Machine-learning estimates, not calculations

Within surrogate r2SCAN+rVV10, Pd3Sn (111)/Ta (111) is found to have a work per unit area to separate the interface into two free surfaces of 4.2 J/m^2. Within surrogate r2SCAN+rVV10, P63/mmc La(0001) on Fd-3m ZrMo2(100) is found to have a work per unit area to separate the interface into two free surfaces of 3.05 J/m^2.